{"formula": "CuMgIn2Al2O8", "sg": "I-4m2", "case": "absolute temperature 300 K", "xc": "ML-r²SCAN", "κL [W m⁻¹ K⁻¹]": 6.7}
{"formula": "Y4Tm2Ti3CdCu2O18", "sg": "P21/c", "case": "absolute temperature 300 K", "xc": "ML-r²SCAN+U", "κL [W m⁻¹ K⁻¹]": 2.59}
{"formula": "HoZr2Ga5O12", "sg": "P21/c", "case": "absolute temperature 300 K", "xc": "ML-r²SCAN+U", "κL [W m⁻¹ K⁻¹]": 3.06}
{"formula": "BaCoP2O7", "sg": "P-1", "case": "at 300 K", "xc": "ML-r²SCAN", "κL [W m⁻¹ K⁻¹]": 1.92}